BeVGa4Fe2S11 (space group Imm2) by ML-r2SCAN -> bulk modulus 65 GPa
manganese iron indium phosphide (MnFe<sub>4</sub>In<sub>2</sub>P) (space group I4/mcm), Fe–Mn exchange defect, charge: 0 by ML-r2SCAN -> energy to exchange two nearby atoms 0.11 eV
a-Ni–Te (28 at.% Ni and 72 at.% Te) by ML-r2SCAN+rVV10 (remark: a learned potential made the glass) -> formation energy -0.06 eV/atom
Ba-Sr-Be compound BaSrBe<sub>24</sub> (space group R-3c), (11-20) surface plane by ML-r2SCAN -> surface energy 1.45 J/m²
Nb-Al-Pt compound NbAl<sub>3</sub>Pt<sub>2</sub> (space group P-3m1) by ML-r2SCAN -> bulk modulus 178 GPa
a-ZrAlHfO<sub>x</sub> (Zr:Al:Hf = 52:43:5) by ML-r2SCAN+rVV10 (remark: a learned potential made the glass) -> formation energy -3.49 eV/atom
orthorhombic K4SrCdTe4 (potassium strontium cadmium telluride) (space group I222), (100) facet by ML-r2SCAN+rVV10 -> surface energy 0.34 J/m²
In0.5625Al0.4375As/In0.5625Ga0.4375As0.75Sb0.25 on In0.36Ga0.64As(110) by ML-HSE06 + spin-orbit coupling (remark: this method failed a lab check) -> hole barrier from the first layer into the second -0.61 eV
SrB<sub>4</sub>Se<sub>7</sub> (space group Pmn2<sub>1</sub>), substitutional silicon impurity at the selenium site, in the growth environment that most promotes this defect by ML-r2SCAN with HSE06 band edges (remark: further charges may be stable) -> formation energy with Fermi level in mid gap 2.45 eV
CsIrPtSiAs (space group Imm2), neutral iridium vacancy, Ir-rich chemical potentials by ML-r2SCAN -> formation energy 1.92 eV
AgZn2GaO4 (space group I-42m), interstitial Li by ML-HSE06 (remark: further charges may be stable) -> transition level above valence band (+1/0) 1.58 eV
lithium yttrium magnesium sulfide (LiYMg<sub>2</sub>S<sub>4</sub>) (space group P2/m) by ML-HSE06 -> electronic permittivity 5.10